ML estimates for real and hypothetical materials (not simulated directly)

- Re in the W matrix (T = 650 K): ML-DFT (r2SCAN) free energy of solute segregation to grain boundaries -0.56 eV
- hexagonal CdS(0001)A covered by TaSi2(10-10): ML-r2SCAN+rVV10 (remark: this method failed a lab check) work of separation 1.75 J m⁻²
- Pnnm FeP2(101) on Cmcm TlI(010): ML-r2SCAN+rVV10 (remark: this method failed a lab check) work of separation 0.63 J m⁻²
- Sr3TlN [C2/m]: ML-hybrid DFT (HSE06) estimated electronic band gap 0.00 eV
- nickel tantalate [P42/mnm, tetragonal], (100) slab, from the bulk band edges: ML-hybrid DFT (HSE06) ionisation energy 9.06 eV
- ordered Ta1.5Nb0.5CuSeS3 [Pm, monoclinic], (001) slab: ML-DFT (r2SCAN) electron work function 4.91 eV
- Cs2GeS3 [C2/m, monoclinic]: ML-r2SCAN+rVV10 estimated electronic band gap 2.72 eV
- LiNbO2F2 [Cmmm]: ML-DFT (r2SCAN) bulk modulus K 100 GPa
- alpha-chromium metal, copper dissolved at low concentration: ML-DFT (r2SCAN) solution energy E_sol (elemental solute reference) 0.90 eV
- LiYF4(101) covered by Cu(111): ML-r2SCAN+rVV10 with HSE06 band edges electron barrier height 4.34 eV
- Cs2InLaTe4 [Cc, monoclinic]: ML-r2SCAN+rVV10 bulk modulus K 18.9 GPa
- Ni6IrZn2 [C2/m, monoclinic]: ML-DFT (r2SCAN) bulk modulus K 206 GPa